Estimates from a network trained on simulations for possibly hypothetical materials:

crystal; symmetry; method; elastic modulus c66 [GPa]
Y2MgVO6; P21/c; ML-r2SCAN+U; 101.3